ML-r2SCAN meta-GGA predicts that a neutral N vacancy (V_{N}) in Ca2AsN3 in #36 (at the N-rich extreme) has a formation energy of 1.74 eV.

ML-r2SCAN+U predicts that Ni2VO3(PO4) in #8 has an electron effective mass of 8.6 electron masses.

ML-r2SCAN+U predicts that the (001) surface plane of CoFeO(VO4) in #62 (from the bulk band edges) has an ionization energy of 6.62 eV.

ML-r2SCAN+rVV10 with HSE06 band edges predicts that a P antisite on the Se site (P_{Se}) in CdGaPSe in #160 (optimal growth conditions for forming the defect) (remark: further charges may be stable) has a formation energy with Fermi level in mid gap of 0.47 eV.

ML-r2SCAN meta-GGA predicts that Y2Rh5Zn2Si in P4/m has a plasma frequency of 3.36 eV.

ML-r2SCAN meta-GGA predicts that Ba3LaAlGeO8 in #11 has an electronic permittivity by r2SCAN of 3.57.

ML-HSE06 hybrid DFT gives Ba2SnSe3S in #71 an estimated band gap of 0.44 eV.

ML-r2SCAN meta-GGA predicts that the (10-11) surface plane of magnesium copper molybdenum oxide MgCu15Mo3O26 in #148 has a surface energy of 0.78 J/m².